Approximate values from a learned model for real and hypothetical materials (not calculations).

[ML-r²SCAN+rVV10] Rh(001) on B-ended ZrB2(0001) (aluminium diboride structure) (remark: this method failed a lab check): work of interfacial separation per unit area = 5.8 J/m2
[ML-r²SCAN+rVV10 with HSE06 band edges] W(100) (Im-3m)/cubic Na2Te(111) stack (remark: this method failed a lab check): n-type Schottky barrier height = 0.0 eV
[ML-DFT (PBEsol)] NiCu3Ga4Al4 (space group R-3m): ρ(300 K) = 6 μΩ-cm
[ML-r²SCAN with HSE06's shift] amorphous As35Te52Se13 (at.%) (remark: a learned potential made the glass; this method failed a lab check): estimated E_Tauc = 0.8 eV